Predictions of a model fitted to DFT for materials that may not exist (not calculations).

* Se2Zn (Pnnm, orthorhombic), As(Se) center: ML-HSE06 (remark: further charges may be stable) E_CBM - E(0/-) 1.2 eV